Estimated by a model fitted to DFT

Compound; Symmetry; Case; Theory; Remark; Result
theta-Al2O3; C2/m; Sc on Al's site next to interstitial vanadium (V, which isn't a vacancy); ML-estimated HSE06; shallow levels aren't counted; transition level ε(+1/+2) measured from the VBM 3.34 eV
ferroelectric orthorhombic HfO2; -; Hf_O-Nb_Hf pair; ML-predicted HSE06; shallow levels aren't counted; transition level for +4/+3 relative to the VBM 2.91 eV
4H-SiC; -; Au_Si-V_Si complex; estimated HSE06; shallow levels aren't counted; transition level above valence band (+1/0) 0.15 eV
cubic Sc2O3; Ia-3; complex of the Co interstitial and one Sn atom in place of a host Sc atom at nearest-neighbour separation; ML-estimated HSE06; shallow levels aren't counted; energy of the 0/-1 transition above the valence band top 4.99 eV
c-In2O3; -; Mo on the In sublattice as a nearest neighbour of the Ti_In substitutional defect; ML-HSE06; shallow levels aren't counted; ε(+4/+3) referenced to the valence band edge 1.4 eV
germanium; -; Cr_i-Li_i pair; ML-predicted HSE06; shallow levels aren't counted; +2/+1 charge-state transition energy above the VBM 0.33 eV
Hf0.5Zr0.5O2 in hafnia's polar orthorhombic form, with Hf and Zr in alternate (001) planes; -; Cu substituting for Zr paired with a single O interstitial at nearest-neighbour distance; ML-estimated HSE06; shallow levels aren't counted; -1/-2 charge-state transition energy above the VBM 2.06 eV
tetragonal SrTiO3; -; nearest-neighbor pair of the Sr vacancy and Fe in place of one Ti atom; estimated HSE06; shallow levels aren't counted; -3/-4 ionization level above the VBM 3.19 eV
hafnon, HfSiO4; -; nearest-neighbor pair of a Fe atom at an interstitial site and Ge on the Si site; ML-estimated HSE06; shallow levels aren't counted; transition level above valence band (+1/0) 4.06 eV
wurtzite AlN; P63mc; Ni at a site normally held by Al immediately neighbouring W on the Al sublattice; estimated HSE06; shallow levels aren't counted; ε(-1/-2) referenced to the valence band edge 4.98 eV
BN; F-43m; O substituting for N paired with a Mn atom at an interstitial site; estimated HSE06; shallow levels aren't counted; position of the +3/+2 level above the VBM 1.17 eV
diamond cubic Si; Fd-3m; C on Si's site next to interstitial Co; surrogate HSE06; shallow levels aren't counted; transition level above valence band (+1/0) 0.9 eV